Machine-learning estimates, not calculations

formula, theory, remark, work of separation per unit area [J/m2]
trigonal Sb2Te (0001) covered by tetragonal CuAl2 (101), estimated r2SCAN+rVV10, -, 0.8
CrSi2-type NbGe2 (0001) covered by hexagonal Ta5N6 (0001), estimated r2SCAN+rVV10, -, 3.1
orthorhombic Gd3GaO6 (110) covered by orthorhombic MgTe2O5 (001), estimated r2SCAN+rVV10, -, 0.9
tetragonal SrMoO4 (101) covered by orthorhombic Pd3Te2 (110), estimated r2SCAN+rVV10, this method failed a lab check: work of separation, 0.5
trigonal Mg3Sb2 (0001) covered by trigonal SrMg2Bi2 (0001), estimated r2SCAN+rVV10, -, 1.4
tetragonal BaO2 (001) covered by tetragonal FePt (001), estimated r2SCAN+rVV10, this method failed a lab check: work of separation, 3.3
body-centered cubic Na (110) covered by face-centered cubic Au (110), estimated r2SCAN+rVV10, -, 1.9
cubic Rb2SnCl6 (111) covered by tetragonal YPO4 (100), estimated r2SCAN+rVV10, -, 0.6